Properties predicted by machine learning for real and hypothetical materials.

formula  symmetry  case  functional  remark  result
Mo$_{3}$Nb/amorphous Al$_{2}$O$_{3}$ gate stack  -  -  ML-DFT (r2SCAN)  a learned potential made the glass; this method failed a lab check  effective gate work function φ$_{m}$,eff 3.95 eV
amorphous Mg$_{0.7}$Zr$_{0.3}$O$_{1.3}$/monolayer WS$_{2}$ stack  -  -  ML-r2SCAN with hybrid band edges  a learned potential made the glass; this method failed a lab check  CBO (Mg$_{0.7}$Zr$_{0.3}$O$_{1.3}$ relative to WS$_{2}$) 2.70 eV
Cs2KIrF6  Fm-3m  (110) surface  ML-DFT (r2SCAN)  -  surface energy per unit area 0.50 J/m^2
Sc$_{3}$Cr$_{3}$C$_{2}$N$_{2}$O  No. 12  -  ML-r2SCAN+U  -  direction-averaged coefficient of linear thermal expansion (CLTE) at room temperature 7.3 ×10⁻⁶ K⁻¹
BaMg2P2  P-3m1  Hf on Ba's site  ML-r2SCAN+rVV10 with HSE06 band edges  further charges may be stable  (+/0) donor level above the valence band 1.65 eV
Cd(0001) contact to monolayer Bi$_{2}$Te$_{3}$  -  -  ML-r2SCAN+rVV10  -  rigid work of separation 0.47 J/m^2
ZnS/Al$_{0.1875}$In$_{0.8125}$As heterojunction (substrate: InP(001))  -  -  ML-HSE06 + SOC  this method failed a lab check  conduction band lineup (In$_{0.8125}$Al$_{0.1875}$As measured from ZnS) -0.46 eV
Sr$_{4}$ScSi$_{2}$  No. 139  -  ML-DFT (r2SCAN)  -  formation energy from the elements -0.32 eV atom⁻¹
melt-quenched amorphous SiTe (atomic ratio Si:Te = 14:86)  -  -  ML-hybrid DFT (HSE06)  a learned potential made the glass  predicted E$_{g}$ excluding tail states 1.34 eV
Ca$_{6}$YCu(GaO$_{3}$)$_{6}$  No. 2  -  ML-r2SCAN+U  -  conduction-band effective mass 9.4 m_e
SrMg$_{3}$SiN$_{4}$  No. 88  europium dopant on a strontium site  ML-hybrid DFT (HSE06)  further charges may be stable  (0/-) acceptor level above the valence band 3.73 eV
amorphous Si91Cu9 oxynitride with 16% N  -  -  ML-r2SCAN+rVV10  a learned potential made the glass  modulus of elasticity 89 GPa